1. TiNiSn(110) on NbBO$_{4}$(100): ML-r²SCAN+rVV10 (remark: this method failed a lab check) interface separation energy 2.2 J m⁻²